According to ML-r2SCAN+rVV10 with HSE06 band edges, Pt(111) on BaWO4(001) (scheelite structure) has an electron barrier of 2.88 eV.

At the ML-r²SCAN level, Mn2CoAl2Ge (P4/mmm) shows a bulk modulus of 104 GPa.

At the ML-r2SCAN+rVV10 level, amorphous Hf97La3 oxide (remark: a learned potential made the glass) shows a formation energy of -3.73 eV/atom.

According to ML-r²SCAN, orthorhombic Mo4NbPd3Si2 (Cmcm) has an estimated band gap of 0.00 eV.

At the ML-r²SCAN level, WRe6Ni (P-6m2) shows a formation energy of 0.02 eV/atom.

According to ML-r²SCAN, tetragonal B3GaO6 (I41) (remark: without LO-TO splitting) has a highest zone-center phonon frequency of 1488 cm-1.

At the ML-r²SCAN level, the (100) surface of Sn4Ge3Se (I4/mmm) shows a surface energy of 0.42 J/m2.

At the ML-r2SCAN+rVV10 level, a (100) slab of orthorhombic Ac3NS3 (Pnma) shows an ionization energy of 4.62 eV.